Values estimated by a neural network.

ML-r2SCAN+rVV10 gives the (12-1) surface of Mo3Te4Se2 in C2/c an ionization energy of 5.01 eV.

ML-r2SCAN meta-GGA predicts that the (103) surface of ZnSiN2 in I-42d has an ionization energy of 5.49 eV.

ML-r2SCAN meta-GGA predicts that a (0001)-oriented surface of BaRaGa4O8 in P-31m has an ionization energy of 4.64 eV.

ML-r2SCAN meta-GGA predicts that a (111)-oriented surface of Ba2P7I in P21/m has an ionization energy of 4.63 eV.

ML-r2SCAN meta-GGA predicts that the (021) surface of TiGe2O6 in C2 has an ionization energy of 8.32 eV.

ML-r2SCAN+rVV10 predicts that a (010)-oriented surface of HgS in Cmcm has an ionization energy of 5.79 eV.

ML-r2SCAN meta-GGA gives a (111)-oriented surface of LiInO2 in Pna21 an ionization energy of 5.62 eV.

ML-r2SCAN+rVV10 predicts that the (10-10) surface of Na3P in P63/mmc has an ionization energy of 2.67 eV.

ML-r2SCAN+rVV10 gives a (11-20)-oriented surface of Rb4CaI6 in R-3c an ionization energy of 5.68 eV.

ML-r2SCAN+rVV10 predicts that a (10-1)-oriented surface of C6H15NO2 in P-1 has an ionization energy of 5.41 eV.

ML-DFT (PBEsol) gives a (001)-oriented surface of InNb3O9 in P21 an ionization energy of 7.29 eV.

ML-r2SCAN meta-GGA predicts that a (112)-oriented surface of RbCuZn14S16 in P-4m2 has an ionization energy of 5.45 eV.